BAs (110) covered by TiNi3 was studied in ML-r2SCAN meta-GGA, where its interfacial energy σ equals 1.4 J m-2. Within ML-r2SCAN meta-GGA, CuIr2Mn (space group Cm) is found to have a predicted band gap of 0.0 eV. Within ML-r2SCAN meta-GGA, Ir2La3Sn7 (space group Cmmm) is found to have a plasma frequency of 3.4 eV. the ZrSiTe–ML WSSe (S side down) interface was studied in ML-r2SCAN+rVV10 with HSE06 band edges (remark: this method failed a lab check), where its Ec − EF at the interface equals 0.9 eV.